Neural-network predictions for possibly hypothetical materials:

ML-r2SCAN gives CaBe4CN2 (P4/mmm, tetragonal) a bulk modulus of 156 GPa. an ML model of a learned potential gives Mg0.42Si0.31Sr0.27Ox glass a density of 3.3 g/cm³. ML-HSE06 gives B3RhO6 (R3, rhombohedral) an estimated band gap of 3.9 eV. ML-r2SCAN gives Mg2GaNbO6 (C2/m, monoclinic) (for T = 300 K) an isotopically pure lattice thermal conductivity of 7 W/(m K). ML-PBEsol+U gives Ca3Nb2ReN6O5 (P1, triclinic) a static dielectric constant of 24. ML-HSE06 gives HfSn2F8 (C2/m) an estimated band gap of 5.2 eV. ML-r2SCAN gives La-Si-O-N glass (cation ratio La:Si = 66:34, N/(N+O) = 0.12) (remark: a learned potential made the glass) a formation energy of -3.2 eV/atom. ML-r²SCAN+rVV10 predicts that hexagonal AlN (11-20) on cubic SrZrO3 (100) (remark: this method failed a lab check) has a work of separation of 2.8 J/m².